Approximate values from a learned model for known or invented materials (not simulated directly)

ML-r2SCAN+rVV10 run on TeMo2WSe2O6 (space group #156) finished: vibrational zero-point energy = 60.1 meV per atom
ML-r2SCAN+U run on CaLa2Mn2BiF18 (space group #12) finished: vibrational zero-point energy = 47.7 meV per atom